Machine-learning estimates for possibly hypothetical materials (not first-principles results).

Rb2TaF7 (P21/c) | ML-r2SCAN | universal anisotropy index A^U 0.57
SnSi15F64 (P-43m) | ML-r2SCAN | net magnetic moment μ 0.000 μ_B/atom
GaAu3Zn4 (Immm) | ML-r2SCAN | g(EF) 0.250 per eV per atom
YNi3Pt2 (P-3m1) | ML-r2SCAN | ρλ along the worst axis 18.5 ×10⁻¹⁶ Ω m²
CaBa2B2As4 (C2/m) | ML-r2SCAN + spin-orbit coupling | spin splitting of the valence band 0.00 meV
Cr2Cs2O7 (P-1) | ML-HSE06 | clamped-ion polarisability 18.6 Å³ per formula unit
Sr2CoBiO6 (P-1) | ML-r2SCAN+U | maximum spin moment within an atomic sphere 3.05 μ_B
GaCoTi (Pnma) | ML-r2SCAN | Debye temperature θD 366 K